At the ML-PBEsol+SOC level, Ba8Ni4GePt3 (P21/m, no. 11) shows a resistivity at 300 K of 115 μΩ cm. At the ML-DFT-PBEsol level, Ti7Ta (P-6m2) shows a resistivity at 300 K of 88 μΩ cm. According to ML-DFT-PBEsol, CaNi2Al3 (P6/mmm) has a resistivity at 300 K of 13.7 μΩ cm. At the ML-DFT-r2SCAN level, K2Y3Te6 (C2/m, no. 12) shows a resistivity at 300 K of 73 μΩ cm. At the ML-DFT-r2SCAN level, Ca4PtN (C2/c, no. 15) shows a resistivity at 300 K of 32.5 μΩ cm. According to ML-DFT-r2SCAN, Hf4NiIr (I422, no. 97) has a resistivity at 300 K of 117 μΩ cm. At the ML-DFT-r2SCAN level, Hf2BrAl5 (P4/mmm, no. 123) shows a resistivity at 300 K of 14.7 μΩ cm. According to ML-DFT-r2SCAN, Sr2Cu9Au (Pmmm) has a resistivity at 300 K of 8.6 μΩ cm. According to ML-DFT-PBEsol, Dy9Ti6Co5Se11 (Immm, no. 71) has a resistivity at 300 K of 101 μΩ cm. According to ML-DFT-r2SCAN, Ge3Sb2 (R-3m, no. 166) has a resistivity at 300 K of 21.8 μΩ cm. According to ML-DFT-PBEsol, Zr3Al5ZnNiPd3 (P4/mmm) has a resistivity at 300 K of 24.8 μΩ cm. According to ML-PBEsol+SOC, Hf3Zn5 (Cm, no. 8) has a resistivity at 300 K of 58 μΩ cm. According to ML-DFT-r2SCAN, Ca3Zn6Ag9Au2 (I4/mcm, no. 140) has a resistivity at 300 K of 16.4 μΩ cm. According to ML-DFT-r2SCAN, La3Ta2S (Immm, no. 71) has a resistivity at 300 K of 99 μΩ cm. At the ML-DFT-r2SCAN level, YAg2Zn5 (Immm, no. 71) shows a resistivity at 300 K of 15.7 μΩ cm. At the ML-DFT-r2SCAN level, SmMg2Ga4 (Immm, no. 71) shows a resistivity at 300 K of 24.1 μΩ cm. According to ML-DFT-r2SCAN, CrHfN2 (I41/amd, no. 141) has a resistivity at 300 K of 22.8 μΩ cm. According to ML-DFT-PBEsol, Fe3Zn5 (Cmmm, no. 65) has a resistivity at 300 K of 11.4 μΩ cm. According to ML-DFT-r2SCAN, BeAs3Rh (P-1) has a resistivity at 300 K of 47 μΩ cm. According to ML-DFT-r2SCAN, Sc4GaTe (Pnma, no. 62) has a resistivity at 300 K of 130 μΩ cm. According to ML-DFT-r2SCAN, PdGa2 (Fm-3m, no. 225) has a resistivity at 300 K of 11.2 μΩ cm. According to ML-PBEsol+SOC, Ni3Zn4 (R-3m, no. 166) has a resistivity at 300 K of 8.1 μΩ cm. According to ML-DFT-r2SCAN, ZnGe (Pnma, no. 62) has a resistivity at 300 K of 26.2 μΩ cm. According to ML-DFT-r2SCAN, Gd3Fe2TeAs3 (Cmme, no. 67) has a resistivity at 300 K of 84 μΩ cm.